# Machine-learning estimates (not calculations)

a-Ag$_{3}$Ge$_{4}$Te$_{3}$ was studied in ML-r²SCAN+rVV10 (remark: a learned potential made the glass), where its formation energy equals 0.11 eV/atom. amorphous tantalum yttrium oxide (Ta$_{0.74}$Y$_{0.26}$O$_{2.24}$) was studied in ML-r²SCAN+rVV10 (remark: a learned potential made the glass), where its formation energy equals -3.24 eV/atom. Within ML-DFT (r2SCAN), Ni-Mg-Si amorphous alloy (36 at.% Mg and 9 at.% Si, balance Ni) (remark: a learned potential made the glass) is found to have a formation energy of -0.19 eV/atom. amorphous Ge33Te59S8 was studied in ML-r²SCAN+rVV10 (remark: a learned potential made the glass), where its formation energy equals 0.03 eV/atom.